Surrogate-model predictions

Within estimated DFT-HSE06, Be_Hf–H_i in baddeleyite-type hafnium oxide is found to have a binding energy Eb (positive = bound) for (Be_Hf–H_i)^{-3} from Be_Hf^{-2} + H_i^{-1} of 0.02 eV.